Within ML-r2SCAN+SOC, Ca5SeO4 [C2/m, no. 12] is found to have a k-linear conduction-band spin-splitting coefficient of 0.0000 eV Å.